Crystal & Theory & Remark & Φm,eff [eV] \\
\hline
NbRu/HfSiO₄ gate stack & ML-DFT (r2SCAN) & a learned potential made the glass; this method failed a lab check & 4.25 \\